# Properties predicted by machine learning for real and hypothetical materials

When bilayer ZnAl2S4 is calculated with ML-r2SCAN+rVV10 (remark: this method failed a lab check), the work of separation is 0.449 J/m².
When the (11-1) surface of SrSnV2O8 in C2/c (from the bulk band edges) is calculated with ML-r2SCAN+rVV10, the ionization energy is 8.15 eV.
We ran ML-r²SCAN on trigonal BaSrCO4 in P321, No. 150 and found that its static permittivity is 10.7.
We ran ML-r2SCAN+rVV10 on a-(HfO2)0.908(MgO)0.071(La2O3)0.02 (remark: a learned potential made the glass) and found that its formation energy is -3.71 eV/atom.
When CH6N2O3 in Pbcn is calculated with ML-r2SCAN+rVV10, the estimated band gap is 5.25 eV.
When bilayer MnGeSe3 is calculated with ML-r2SCAN+rVV10 (remark: this method failed a lab check), the work of separation is 0.295 J/m².
When the (001) face of tetragonal CdSnP2 (cadmium tin phosphide) in I-42d, No. 122 (from the bulk band edges) is calculated with ML-r²SCAN, the ionization energy is 5.35 eV.
We ran ML-r²SCAN on the (130) face of orthorhombic Sr2AuSc5 in Cmcm, No. 63 and found that its work function is 2.88 eV.